- Sr7H12Cl2 in P-6: ML-r²SCAN total (electronic + ionic) dielectric constant 9.4
- (101) In2Bi5Sb3Pd25 surface in Cm: ML-r²SCAN E_vac − E_F 4.55 eV
- Zr in Al at 650 K: ML-r²SCAN free energy of grain boundary segregation -0.43 eV
- BiSb3Te6 in R-3m, interstitial Na: an ML model of the study of a defect (r2SCAN+rVV10, against HSE06's band edges) (remark: further charges may be stable) defect formation enthalpy at mid-gap E_F under the growth conditions most favourable to the defect 0.89 eV